Estimates, from a fitted model

# ML-estimated ionization energy [eV]; ML-estimated bulk modulus [GPa]; ML-estimated Young modulus [GPa]; ML-estimated Debye temperature [kelvins]
Cu1.9Li0.1SnS3 5.51 66 66 280
Al2Cd2S5 6.40 54 59 270
SrMg2P2 4.59 55 101 420
KCdC3S3N3 7.17 10.9 16.5 180
Na4CdSn9P14 4.99 46.4 55 270
SnH2 6.11 10.7 21.5 190
NiZrS3 (C2/m) 6.37 55 81 300
SnTe0.9S0.1 4.57 37.6 56 200
Al3In2Se2ICl10 7.48 11.8 15.3 150
H8C2SeO2N4Br2 7.23 12.8 15.6 220
AlS2 6.65 45.5 75 390
Pb2IF5 7.20 39.4 37.7 170
Sm0.1Fe1.9Te3 5.17 49.2 73 230
tellurium(IV) bromide (TeBr4) 7.05 10.4 14.6 110
SrHf2O5 6.34 153 211 440
Mn0.1Au1.7Se 5.72 57 32.2 120